Surrogate-model predictions

{"compound": "ZnSe", "system": "Cr_i migration, charge state +1", "method": "surrogate r2SCAN meta-GGA", "migration barrier [eV]": 0.56}
{"compound": "MgO", "system": "vacancy-mediated iron diffusion on the magnesium sublattice, charge state -1", "method": "estimated HSE06 hybrid DFT", "migration barrier [eV]": 2.26}
{"compound": "SiC", "space_group": "F-43m", "system": "H migration by the vacancy mechanism, 3C, on Si's site, paired with a vacancy of Si, charge +1", "method": "surrogate r2SCAN meta-GGA", "migration barrier [eV]": 3.05}
{"compound": "HfSiO4", "space_group": "I41/amd", "system": "Ga migration by the interstitial mechanism, zircon-type, charge -1", "method": "estimated r2SCAN meta-GGA", "migration barrier [eV]": 0.49}